Estimated by a model fitted to DFT

We ran surrogate r2SCAN+rVV10 on Hf5Ge3 (0001) (P63/mcm) on top of RbLuSe2 (0001) (R-3m) (remark: this method failed a lab check: work of separation) and found that its work of separation per unit area is 0.78 J m⁻².
When Pa-3 PdSb2(100) on Pm-3m LaZn(111) is calculated with surrogate r2SCAN+rVV10, the work of separation per unit area is 2.2 J m⁻².
When a Li (110)/ruthenium diboride-structured RuB2 (210) stack is calculated with surrogate r2SCAN+rVV10 (remark: this method has passed no lab check, and failed one on pairs that react), the interface separation energy is 2.7 J m⁻².
When Cmcm NiB(111) on C2/m Ni3Sn4(001) is calculated with surrogate r2SCAN+rVV10, the work of separation per unit area is 2.35 J m⁻².
We ran surrogate r2SCAN+rVV10 on P6/mmm TaB2(0001) on Fm-3m Ac(111) and found that its work of separation per unit area is 3.31 J m⁻².
We ran surrogate r2SCAN+rVV10 on PtIn2 (111) (Fm-3m) on top of Si3Ge (110) (P-4m2) [diamond structure (100)] (remark: this method failed a lab check: work of separation) and found that its work of separation per unit area is 1.76 J m⁻².
When P4/nmm LaCuOSe(101) on Ibam SiS2(100) is calculated with surrogate r2SCAN+rVV10, the work of separation per unit area is 0.26 J m⁻².
We ran surrogate r2SCAN+rVV10 on Ibam V6Si5(011) on P63/m Sr3GaN3(10-11) (remark: this method failed a lab check: work of separation) and found that its work of separation per unit area is 2.24 J m⁻².
When TiO2 (101) (P42/mnm) on top of MgCN2 (11-20) (R-3m) is calculated with surrogate r2SCAN+rVV10, the work of separation per unit area is 0.89 J m⁻².
When PdCoO2 (01-12) (R-3m) on top of As2Se3 (010) (P21/c) is calculated with surrogate r2SCAN+rVV10 (remark: this method failed a lab check: work of separation), the work of separation per unit area is 0.6 J m⁻².
When CoAl (110) (Pm-3m) on top of TiAlN2 (001) (P4/mmm) [rock salt (100)] is calculated with surrogate r2SCAN+rVV10, the work of separation per unit area is 2.79 J m⁻².
When Cmcm Fe3Al2Si4(010) on Fm-3m MgS(100) is calculated with surrogate r2SCAN+rVV10 (remark: this method failed a lab check: work of separation), the work of separation per unit area is 0.66 J m⁻².
When Ag (100) (Fm-3m) on top of Cu3Al (021) (Pmmn) is calculated with surrogate r2SCAN+rVV10, the work of separation per unit area is 2.25 J m⁻².
We ran surrogate r2SCAN+rVV10 on I4/mmm Th2N2Te(101) on I-42d AgInSe2(101) and found that its work of separation per unit area is 0.96 J m⁻².
We ran surrogate r2SCAN+rVV10 on FeNi (100) (P4/mmm) on top of InSb (110) (F-43m) (remark: this method failed a lab check: work of separation) and found that its work of separation per unit area is 1.94 J m⁻².
When BiVO4 (010) (Pbcn) on top of ZnPdF6 (01-12) (R-3) is calculated with surrogate r2SCAN+rVV10, the work of separation per unit area is 0.71 J m⁻².
We ran surrogate r2SCAN+rVV10 on AlF3 (01-12) (R-3c) on top of Sc2O3 (100) (Ia-3) and found that its work of separation per unit area is 1.65 J m⁻².
When P4/mcc TaTe4(110) on P-4m2 Si3Ge(112) [diamond structure (110)] is calculated with surrogate r2SCAN+rVV10 (remark: this method failed a lab check: work of separation), the work of separation per unit area is 1.1 J m⁻².
When Cmcm ScSi(001) on Pmc21 ScAlN2(100) [wurtzite (11-20)] is calculated with surrogate r2SCAN+rVV10 (remark: this method failed a lab check: work of separation), the work of separation per unit area is 1.68 J m⁻².
When WC (10-10) (P-6m2) on top of ThNi2 (0001) (P6/mmm) is calculated with surrogate r2SCAN+rVV10, the work of separation per unit area is 4.73 J m⁻².
We ran surrogate r2SCAN+rVV10 on TmMg (100) (Pm-3m) on top of Ag (111) (Fm-3m) and found that its work of separation per unit area is 2.38 J m⁻².
We ran surrogate r2SCAN+rVV10 on ZrTe2 (0001) (P-3m1) on top of GaAs (100) (F-43m) (remark: this method failed a lab check: work of separation) and found that its work of separation per unit area is 0.33 J m⁻².
We ran surrogate r2SCAN+rVV10 on P6/mmm ThNi2(0001) on F-43m BN(110) (remark: this method failed a lab check: work of separation) and found that its work of separation per unit area is 1.93 J m⁻².
We ran surrogate r2SCAN+rVV10 on Pm-3m LaMg(100) on P6/mmm YbSi2(11-21) and found that its work of separation per unit area is 2.51 J m⁻².